{"compound": "Ni2CuZn8", "space_group": "C2/m, monoclinic", "method": "ML-r2SCAN, quasi-harmonic to first order", "direction-averaged linear expansion coefficient αL(300 K) computed with the r2SCAN functional [10⁻⁶/K]": 18.0}
{"compound": "film of Co3Sc on a-HfSiO4", "method": "ML-r²SCAN", "remark": "a learned potential made the glass; this method failed a lab check", "WF_eff [eV]": 3.91}
{"compound": "Lu12GeO20", "space_group": "I23", "system": "neutral Lu vacancy, Lu-rich", "method": "ML-r²SCAN", "defect formation energy [eV]": 13.18}
{"compound": "FeMgRbF6", "space_group": "P-3m1", "method": "ML-r²SCAN", "remark": "without LO-TO splitting", "maximum zone-center phonon frequency (no LO-TO splitting) [cm-1]": 582}
{"compound": "CaY2Au4Al", "space_group": "R-3m", "method": "ML-r²SCAN", "shear modulus of elasticity [GPa]": 20.8}
{"compound": "amorphous Bi84Pd10W6 oxide", "method": "ML-r2SCAN with HSE06's shift", "remark": "a learned potential made the glass; this method failed a lab check", "predicted Tauc band gap [eV]": 3.05}
{"compound": "MgAl5", "space_group": "Cmmm, orthorhombic", "method": "ML-r2SCAN, quasi-harmonic to first order", "direction-averaged linear expansion coefficient αL(300 K) computed with the r2SCAN functional [10⁻⁶/K]": 18.9}
{"compound": "R3m GeTe(11-20) on Amm2 La4O4Se3(110)", "method": "ML-r2SCAN+rVV10 with HSE06 band edges", "valence-band offset (GeTe minus La4O4Se3) [eV]": 1.35}
{"compound": "Sr4SiAt4", "space_group": "C2/m, monoclinic", "system": "Na interstitial defect (Na_i)", "method": "an ML model of the study of a defect (r2SCAN+rVV10, against HSE06's band edges)", "remark": "further charges may be stable", "energy of formation of the defect with the Fermi energy at the gap centre, in the growth limit that favours it [eV]": 0.06}
{"compound": "cubic RuAl(100)/cubic NdCd(111) interface, fit 2", "method": "ML-r2SCAN+rVV10", "remark": "this method failed a lab check", "ideal work of separation (W_sep) [J/m2]": 4.12}
{"compound": "MgMoO4·H2O", "space_group": "P-1", "system": "F on O's site", "method": "ML-r2SCAN with HSE06 band edges", "remark": "further charges may be stable", "charge-state transition level (+/0) referenced to the VBM [eV]": 4.09}
{"compound": "La5Zr3InNi13As4", "space_group": "C2/m, monoclinic", "method": "ML-r²SCAN", "predicted bandgap [eV]": 0.00}
{"compound": "Sc(0001)/Sr-terminated SrHfO3(010) stack", "method": "ML-r2SCAN+rVV10 with HSE06 band edges", "electron Schottky barrier [eV]": 1.02}
{"compound": "In0.4375Al0.5625As0.75P0.25/Al0.1875Ga0.8125As on GaAs(001)", "method": "ML-HSE06 + SOC", "remark": "this method failed a lab check", "valence-band offset (In0.4375Al0.5625As0.75P0.25 minus Al0.1875Ga0.8125As) [eV]": -0.19}
{"compound": "TlCr5S8", "space_group": "C2/m, monoclinic", "system": "(20-1)-oriented surface, from the bulk band edges", "method": "ML-r²SCAN", "ionization energy [eV]": 5.06}
{"compound": "Sc4V3Zn3C2", "space_group": "R-3m, rhombohedral", "system": "(0001)-oriented surface", "method": "ML-r²SCAN", "vacuum work function [eV]": 3.83}
{"compound": "ordered Er3TmSe1.5S4.5", "space_group": "C222, orthorhombic", "method": "ML-r²SCAN", "bulk modulus B0 [GPa]": 71}
{"compound": "P63/mmc AuSn(10-11) on Fm-3m YSe(100)", "method": "ML-r2SCAN+rVV10", "remark": "this method failed a lab check", "ideal work of separation (W_sep) [J/m2]": 1.60}
{"compound": "amorphous In6Se86S8", "method": "ML-r2SCAN+rVV10", "remark": "a learned potential made the glass", "density ρ [g/cm³]": 4.23}
{"compound": "dicalcium stannide (Ca2Sn)", "space_group": "P4_332, cubic", "system": "(211)-oriented surface", "method": "ML-r²SCAN", "ionization energy [eV]": 3.07}
{"compound": "rhombohedral Ba2NF(10-14)/tetragonal ThCl4(001) interface", "method": "ML-r2SCAN+rVV10", "remark": "this method failed a lab check", "ideal work of separation (W_sep) [J/m2]": 0.71}
{"compound": "As solute in Cu at 500 K", "method": "ML-r²SCAN", "grain boundary segregation free energy [eV]": -0.62}
{"compound": "SrP2", "space_group": "P2_1/c, monoclinic", "method": "ML-r²SCAN", "electron effective mass [m0]": 0.58}
{"compound": "SrMgCdP2", "space_group": "P2_1/c, monoclinic", "system": "Cd-on-Mg antisite defect (Cd_Mg)", "method": "ML-r2SCAN with HSE06 band edges", "remark": "further charges may be stable", "charge-state transition level (+/0) referenced to the VBM [eV]": 0.01}